Estimated by a model fitted to DFT

Pm-3m CuAu3(100) on P-4m2 HgCdTe2(001) [zincblende (100)] | estimated r²SCAN+rVV10 (remark: this method failed a lab check: work of separation) | work of separation W$_{sep}$: 1.03 J/m2
AlB2-type YSi$_2$(10-10)/tetragonal TaO$_2$(110) | estimated r²SCAN+rVV10 | work of separation W$_{sep}$: 1.28 J/m2